Ti2GeN in P63/mmc | ML-r2SCAN, quasi-harmonic to first order | mean linear thermal expansion at 300 K by r2SCAN: 9.0 10⁻⁶/K